Estimated by a model fitted to DFT

| crystal | method | interfacial work of separation [J/m^2] |
|---|---|---|
| ScAl3 (100)/YSe (100) interface | ML-estimated r2SCAN+rVV10 | 1.81 |